compound & method & interfacial energy [J/m2] \\
\hline
VIr/Ga2AsSb(001) interface & ML-r2SCAN & 1.11 \\
AuPb2/GaAs(100) interface & ML-r2SCAN & 0.67 \\
Fe2P/Ge(100) interface & ML-r2SCAN & 2.05 \\
GdB6 on O-terminated diamond(110) & ML-r2SCAN & -3.65 \\
Nb3Rh/CdZnTe2(110) interface & ML-r2SCAN & 0.99 \\
LaH2 on AlGaN2(000-1) & ML-r2SCAN & 0.50 \\
RuB2/β-Ga2O3(-201) interface & ML-r2SCAN & 0.73 \\
VPd2/AlSb(001) interface & ML-r2SCAN & -0.29 \\
CuAl/In2AsP(001) interface & ML-r2SCAN & 0.89 \\
TaNi3 on AlP(001) & ML-r2SCAN & 0.99 \\
InBi/AlGaAs2(001) interface & ML-r2SCAN & 0.54 \\
Y5Ge3/diamond(100) interface & ML-r2SCAN & 3.54 \\
BeCo/GaAs(100) interface & ML-r2SCAN & 1.20 \\
EuSi2/GaN(10-10) interface & ML-r2SCAN & 0.74 \\
WGe2/AlN(000-1) interface & ML-r2SCAN & 2.39 \\
YAg on CdSe(000-1) & ML-r2SCAN & -1.80 \\